Rough figures, taken from calculations and perturbed at random.

With approximate HSE06, the migration barrier (in all three dimensions) for diffusion of O-site F via O vacancies in bixbyite Sc2O3 (q = +1) (remark: At the highest saddle the closed shell isn't the lowest electronic state) is 2.68 eV.
With the approximate HSE06 functional, the segregation energy (from the interior of Si0.5Ge0.5) for Bi in place of Ge or Si at the interface of Si0.5Ge0.5 on Si(111) (1.95×10¹⁴ per cm²) (remark: the alloy is an ordered stand-in) works out to about 0.00 eV.
[approximate PBE0] The transition level above valence band (-3/-4) for C on Al's site next to Hf on Al's site in α-Al2O3 (R-3c) (remark: C_Al–Hf_Al(-3) has rearranged away from the named sites; the host may rearrange around C_Al–Hf_Al(-3); C_Al–Hf_Al(-4) can rearrange into a lower defect; C_Al–Hf_Al(-4) has rearranged away from the named sites; the host may rearrange around C_Al–Hf_Al(-4); C_Al–Hf_Al(-4) may not be converged) is 7.1 eV.
For a system consisting of diffusion of Ga-site Ge via Ga vacancies in β-Ga2O3 (q = -2), the approximate HSE06 top of the highest hop in which the guest moves is about 2.3 eV.
As for As on N's site next to Fe on Ga's site in wurtzite GaN (P63mc), the transition level above valence band (+1/0) with approximate HSE06 comes out at about 1.0 eV.
The approximate r2SCAN result for the segregation energy (from the interior of GaSb) of H as an interstitial at the interface of InAs on GaSb(001) (1.33×10¹⁴ per cm²) is 0.0 eV.
Property: transition level above valence band (0/-1); system: an oxygen divacancy in theta-Al2O3; approximate PBE0 value: about 6.72 eV.
Note that the approximate HSE06 binding energy (positive if they attract) (Fermi level at the host's own trapped hole's level) for Mg on Hf's site next to Y on Hf's site in HfO2 (Pca21) (remark: the host may rearrange around Mg_Hf(+1); the host may rearrange around Y_Hf(+1)) is about 0.28 eV.
According to approximate HSE06, the binding energy (positive if they attract) (between neutral defects) for a complex of a P dopant on a Ge site and a P dopant on a Ge site in alpha-quartz GeO2 (remark: the host may rearrange around P_Ge–P_Ge(0)) equals about 1.40 eV.
Approximate r2SCAN predicts the migration barrier (in all three dimensions) for diffusion of Ti-site La via Ti vacancies in rutile TiO2 (q = -5) (remark: The guest and the vacancy have formal charges of one sign, so they may repel, and be kept together only by the definition) to be about 2.2 eV.
Our approximate HSE06 estimate of the migration barrier (in all three dimensions) for Fe migration by the interstitial mechanism in Sc2O3 (Ia-3, bixbyite, charge +3, unpaired electrons: 5) is about 1.20 eV.
For migration of the vanadium interstitial in monoclinic HfO2 (q = +2, unpaired electrons: 3), approximate r2SCAN gives the upper bound on the migration barrier (in all three dimensions) as 2.46 eV.
With the approximate r2SCAN functional, the binding energy (positive if they attract) (Sr_Hf(+1) + Ti_Hf(0) → Sr_Hf–Ti_Hf(+1)) for a complex of a Sr dopant on a Hf site and a Ti dopant on a Hf site in m-HfO2 (remark: the host may rearrange around Sr_Hf–Ti_Hf(+1); a lower state of Sr_Hf–Ti_Hf(+1) may be missing; the host may rearrange around Sr_Hf(+1)) works out to 0.6 eV.
The short answer is that the approximate r2SCAN migration barrier (in all three dimensions) for migration of the Mo interstitial in GaP (q = 0) (remark: If the spin changes on the way, to 4 unpaired electrons, the barrier in r2SCAN could be as low as 1.72 eV; If the spin changes on the way, to 4 unpaired electrons, the barrier in HSE06 could be as low as 1.74 eV; If the spin changes on the way, to 2 unpaired electrons, the barrier in r2SCAN in the smaller cell could be as low as 2.10 eV) is about 2.49 eV.
Method: approximate r²SCAN+rVV10 with HSE06 band edges; property: hole barrier from the lower sheet into the upper; structure: monolayer YOI stacked on monolayer GaSe (remark: this method failed a lab check: barrier for holes); value: about 0.7 eV.
Turning to the In0.25Ga0.75N-on-GaN(0001) heterointerface, the approximate r2SCAN valence band offset (In0.25Ga0.75N less GaN) amounts to 0.1 eV.
